Calculated results with some random noise added

o-HfO2 (space group Pca2_1, orthorhombic), oxygen–zirconium defect pair (O(i)–Zr(Hf)) / approximate hybrid DFT (HSE06) / binding energy (positive if they attract) (between neutral defects): -0.4 eV